Neural-network predictions for possibly hypothetical materials (not first-principles results):

We ran ML-r²SCAN on Ni6IrZn [P4/mmm] and found that its formation energy is -0.05 eV per atom.

When Pd5Al2Sb [I4/mmm] is calculated with ML-r²SCAN, the formation energy is -0.65 eV per atom.